Machine-learning estimates, not calculations

{"compound": "4H-silicon carbide", "system": "Nb replacing Si next to Sc replacing Si (Nb_Si–Sc_Si)", "method": "estimated HSE06", "binding energy E_b (positive = bound) for (Nb_Si–Sc_Si)^0 formed from Nb_Si^+1 + Sc_Si^-1 [eV]": 0.72}
{"compound": "aluminum nitride", "system": "Ca replacing Al next to a vanadium interstitial", "method": "estimated HSE06", "binding energy E_b (positive = bound) for (Ca_Al–vanadium_i)^-1 formed from Ca_Al^-1 + vanadium_i^0 [eV]": 0.51}
{"compound": "monoclinic HfO2", "space_group": "P21/c", "system": "As on Hf's site next to Te on O's site", "method": "ML-estimated HSE06", "binding energy E_b (positive = bound) for neutral defects [eV]": 1.49}
{"compound": "monoclinic ZrO2", "space_group": "P21/c", "system": "Ag on Zr's site next to Ca on Zr's site", "method": "surrogate HSE06", "binding energy E_b (positive = bound) for Fermi level at the host's own trapped hole's level [eV]": 0.6}
{"compound": "zinc oxide", "system": "F replacing O next to a Mn interstitial (F_O–Mn_i)", "method": "estimated HSE06", "binding energy E_b (positive = bound) for Fermi energy at mid-gap [eV]": -0.84}
{"compound": "ZrSiO4", "space_group": "I41/amd", "system": "interstitial Fe next to interstitial Li", "method": "ML-estimated HSE06", "binding energy E_b (positive = bound) for (Fe_i–Li_i)^-1 formed from Fe_i^0 + Li_i^-1 [eV]": 0.64}
{"compound": "ordered Hf0.5Zr0.5O2", "space_group": "#7", "system": "Sc replacing Hf next to a Hf monovacancy (Sc_Hf–V_Hf), an ordered alloy", "method": "ML-estimated HSE06", "binding energy E_b (positive = bound) for (Sc_Hf–V_Hf)^-1 formed from Sc_Hf^-1 + V_Hf^0 [eV]": 0.31}
{"compound": "α-alumina", "space_group": "#167", "system": "Mo replacing Al next to Nb replacing Al (Mo_Al–Nb_Al)", "method": "surrogate HSE06", "binding energy E_b (positive = bound) for (Mo_Al–Nb_Al)^+2 formed from Mo_Al^+1 + Nb_Al^+1 [eV]": 0.02}
{"compound": "wurtzite GaN", "space_group": "P63mc", "system": "P on Ga's site next to interstitial Fe", "method": "ML-predicted HSE06", "binding energy E_b (positive = bound) for (P_Ga–Fe_i)^+4 formed from P_Ga^+2 + Fe_i^+2 [eV]": -1.6}
{"compound": "α-quartz silica", "system": "P replacing O next to Sr replacing Si (P_O–Sr_Si)", "method": "surrogate HSE06", "binding energy E_b (positive = bound) for neutral defects [eV]": 5.25}
{"compound": "silicon", "system": "substitutional Al atom next to a lattice vacancy (Al_Si–V_Si)", "method": "ML-predicted HSE06", "binding energy E_b (positive = bound) for (Al_Si–V_Si)^-2 formed from Al_Si^-1 + V_Si^-1 [eV]": 0.83}
{"compound": "beta-gallium oxide", "space_group": "#12", "system": "Sn replacing Ga next to interstitial Ga (Sn_Ga–Ga_i)", "method": "surrogate HSE06", "binding energy E_b (positive = bound) for neutral defects [eV]": -0.23}
{"compound": "α-quartz germanium dioxide", "space_group": "#152", "system": "Cd replacing Ge next to Si replacing Ge (Cd_Ge–Si_Ge)", "method": "estimated HSE06", "binding energy E_b (positive = bound) for (Cd_Ge–Si_Ge)^-1 formed from Cd_Ge^-1 + Si_Ge^0 [eV]": 0.38}
{"compound": "gallium arsenide", "system": "B replacing Ga next to La replacing Ga (B_Ga–La_Ga)", "method": "ML-predicted HSE06", "binding energy E_b (positive = bound) for Fermi energy at the valence band edge [eV]": 0.28}
{"compound": "IGZO", "space_group": "#10", "system": "Hf replacing In next to Nb replacing In (Hf_In–Nb_In), an ordered alloy", "method": "surrogate HSE06", "binding energy E_b (positive = bound) for (Hf_In–Nb_In)^+3 formed from Hf_In^+1 + Nb_In^+2 [eV]": -0.32}
{"compound": "germanium", "system": "substitutional C atom next to a substitutional Ca atom (C_Ge–Ca_Ge)", "method": "surrogate HSE06", "binding energy E_b (positive = bound) for Fermi energy at mid-gap [eV]": 0.94}
{"compound": "zinc-blende Si0.5Ge0.5", "system": "B replacing Ge next to a Li interstitial (B_Ge–Li_i), an ordered alloy", "method": "ML-estimated HSE06", "binding energy E_b (positive = bound) for (B_Ge–Li_i)^0 formed from B_Ge^-1 + Li_i^+1 [eV]": 0.3}
{"compound": "cubic indium oxide", "system": "Ba replacing In next to C replacing O (Ba_In–C_O)", "method": "surrogate HSE06", "binding energy E_b (positive = bound) for (Ba_In–C_O)^+3 formed from Ba_In^-1 + C_O^+4 [eV]": 1.99}
{"compound": "bixbyite yttrium oxide", "system": "N replacing O next to Na replacing Y (N_O–Na_Y)", "method": "ML-predicted HSE06", "binding energy E_b (positive = bound) for Fermi energy at the conduction band edge [eV]": -0.84}
{"compound": "zinc-blende InP", "space_group": "F-43m", "system": "N on P's site next to interstitial F", "method": "surrogate HSE06", "binding energy E_b (positive = bound) for (N_P–F_i)^+1 formed from N_P^0 + F_i^+1 [eV]": 0.56}
{"compound": "c-boron nitride", "system": "F replacing N next to Sc replacing B (F_N–Sc_B)", "method": "surrogate HSE06", "binding energy E_b (positive = bound) for neutral defects [eV]": 1.93}